# Machine-learning estimates for known or invented materials (not simulated directly)

| Crystal | Symmetry | Theory | Lowest plasmon [eV] |
|---|---|---|---|
| Pt9H2Sb | P4/mmm, tetragonal | ML-DFT (r2SCAN) | 23.2 |
| TiZnAgIn | F-43m | ML-DFT (r2SCAN) | 12.6 |
| CuIr3P2 | C2/m, monoclinic | ML-DFT (r2SCAN) | 22.8 |
| CoZnP | P4/nmm, tetragonal | ML-DFT (r2SCAN) | 19.5 |
| SiZr4Te8 | F-43m, cubic | ML-DFT (r2SCAN) | 17.1 |
| La2Ga2Au | C2/c, monoclinic | ML-DFT (r2SCAN) | 12.5 |
| SrTe6S2 | C2/m, monoclinic | ML-r2SCAN+rVV10 | 13.3 |
| Zr8Nb7Al12V7 | P-3m1, trigonal | ML-DFT (r2SCAN) | 17.8 |
| Ba2Ca2Mg15 | R-3m, rhombohedral | ML-DFT (r2SCAN) | 9.7 |
| Ag2CaSbSc4 | I4/mmm | ML-r2SCAN+rVV10 | 12.4 |
| Mg5Ga5Co4 | Imma, orthorhombic | ML-DFT (r2SCAN) | 14.8 |
| Pt8InGa2 | C2/m, monoclinic | ML-DFT (r2SCAN) | 20.8 |
| IrSiSn | F-43m, cubic | ML-DFT (r2SCAN) | 18.6 |
| Sc2MoInC | P4/mmm, tetragonal | ML-DFT (r2SCAN) | 14.5 |
| Ca3SbNb2Ge6 | C2/m | ML-DFT (r2SCAN) | 15.9 |
| TaRhPtCu | F-43m, cubic | ML-DFT (r2SCAN) | 14.0 |
| Al4S3 | R-3m, rhombohedral | ML-DFT (r2SCAN) | 13.1 |
| Ag2Si3 | P6_3/mmc, hexagonal | ML-DFT (r2SCAN) | 15.1 |
| Sc6Ag23Si | Fm-3m, cubic | ML-DFT (r2SCAN) | 9.3 |
| YSc7In10Au2 | R3m, rhombohedral | ML-DFT (r2SCAN) | 12.5 |
| Nb3Ga2O | P-6m2 | ML-DFT (r2SCAN) | 18.0 |
| Y3Mg3Rh2Ag | R3m, rhombohedral | ML-DFT (r2SCAN) | 11.6 |
| AgBi4 | P4/nbm, tetragonal | ML-r2SCAN+rVV10 | 12.7 |
| La2Ti18SnSb3 | R-3m, rhombohedral | ML-DFT (r2SCAN) | 16.1 |